rhombohedral As2Ga2Ge in R-3m; ML-r2SCAN+rVV10; bulk modulus B 64 GPa
rhombohedral Cu3HfITe3 in R3m; ML-r2SCAN+rVV10 (remark: without LO-TO splitting); maximum zone-center phonon frequency (no LO-TO splitting) 219 cm⁻¹
amorphous Sr55Al32Si13 oxide; ML-r2SCAN+rVV10 (remark: a learned potential made the glass); ΔE_form -3.24 eV atom⁻¹
Ca2Si in Fm-3m; ML-r2SCAN; average linear thermal expansion coefficient at room temperature 12.8 ppm/K
tetragonal Mg7NiSe8 in P4/mmm; ML-r2SCAN+U; hole effective mass m_p* 0.87 m₀
Cs3SnF5 in Ibam; ML-r2SCAN; formation enthalpy -2.77 eV atom⁻¹
Pna21 MgSiN2(010) on I4/mmm Sm2O2Te(101); ML-r2SCAN+rVV10 (remark: this method failed a lab check); W_sep 1.21 J m-2
NaBeN in P63/mmc; ML-r2SCAN; bulk modulus B 102 GPa
tetragonal Bi5Ni2P9PdSr11 in P4/nmm; ML-r2SCAN; ħω_p 3.00 eV
β-(Al0.375Ga0.625)2O3/β-Al1.25In0.25Ga0.5O3 interface, (−201) orientation, at the in-plane lattice constant of β-Al0.25In0.5Ga1.25O3; an ML model of a dielectric-dependent hybrid+SOC (remark: this method failed a lab check); E_c(β-Al1.25In0.25Ga0.5O3) - E_c(β-Al0.75Ga1.25O3) 0.23 eV
solid solution of yttrium in nickel at a temperature of 900 K; ML-r2SCAN; segregation free energy at grain boundaries (ΔF_seg) -1.66 eV
Hf(0001)/monolayer MoTe2 junction; ML-r2SCAN+rVV10 with HSE06 band edges (remark: this method failed a lab check); electron barrier height 0.61 eV